Q: What does ML-r2SCAN with hybrid band edges give for amorphous Ge0.7B0.3O1.85 on InAlAs2 (remark: a learned potential made the glass; this method failed a lab check)?
A: The conduction band offset (Ge₀.₇B₀.₃O₁.₈₅ relative to InAlAs₂) is 1.3 eV.

Task: estimate the ML-DD-RSH-CAM result for zirconium on the lanthanum site in trigonal LaSiBO₅ (space group P3₁, no. 144) (remark: further charges may be stable).
Answer: (0/1+) charge transition level above the VBM 6.2 eV

Q: What does ML-r2SCAN+rVV10 give for monoclinic ordered Ca₀.₂₅Sr₀.₇₅Br₂ (space group C2/m, no. 12)?
A: The E_f is -2.4 eV atom⁻¹.

Q: What does ML-r2SCAN+rVV10 give for orthorhombic RbAlBr₄ (space group Pnma, no. 62)?
A: The hole effective mass mp* is 4 m0.

Task: estimate the ML-r2SCAN+rVV10 with HSE06 band edges result for Pnma GdGaO3(110) on P21 Te2O5(001) (remark: 4f levels left out).
Answer: valence-band offset (GdGaO₃ minus Te₂O₅) 0.0 eV

Task: estimate the ML-r²SCAN result for Ti alloyed with Au (T = 450 K).
Answer: grain boundary segregation free energy -0.3 eV

Q: What does ML-GGA-PBEsol give for the (010) surface of RuCu4 (space group Cmcm)?
A: The vacuum work function is 4.7 eV.

Q: What does ML-r2SCAN+rVV10 give for AgInO₂(01-12) deposited on GeSe₂(010) (Ibam) (remark: this method failed a lab check)?
A: The work of separation is 0.4 J/m^2.